Predictions of a model fitted to DFT (not calculations)

Task: estimate the ML-r2SCAN+rVV10 result for amorphous Hf75Zr25 oxynitride with 40% N (remark: a learned potential made the glass).
Answer: density 8.9 g/cm3

Q: What does ML-r2SCAN+rVV10 give for amorphous Sn88Ga8Si4 oxide (remark: a learned potential made the glass)?
A: The density is 6.3 g/cm3.

Task: estimate the ML-r2SCAN+rVV10 result for non-crystalline silicon calcium oxynitride (Si$_{0.57}$Ca$_{0.43}$O$_{0.737}$N$_{0.556}$) (remark: a learned potential made the glass).
Answer: density 2.9 g/cm3

Q: What does ML-DFT-r2SCAN give for a-Ni$_{0.58}$Mo$_{0.29}$Ge$_{0.13}$ (remark: a learned potential made the glass)?
A: The density is 9.3 g/cm3.

Task: estimate the ML-r2SCAN+rVV10 result for amorphous In60Al25W15 oxide (remark: a learned potential made the glass).
Answer: density 6.2 g/cm3

Task: estimate the ML-r2SCAN+rVV10 result for non-crystalline Zr$_{0.55}$Mg$_{0.45}$O$_{1.55}$ (remark: a learned potential made the glass).
Answer: density 4.6 g/cm3

Task: estimate the ML-r2SCAN+rVV10 result for non-crystalline Te$_{0.47}$Se$_{0.24}$Si$_{0.18}$Ag$_{0.11}$ (remark: a learned potential made the glass).
Answer: density 5.1 g/cm3

Q: What does ML-r2SCAN+rVV10 give for non-crystalline Sn$_{0.61}$Ta$_{0.36}$Zr$_{0.03}$O$_{2.18}$ (remark: a learned potential made the glass)?
A: The density is 7.0 g/cm3.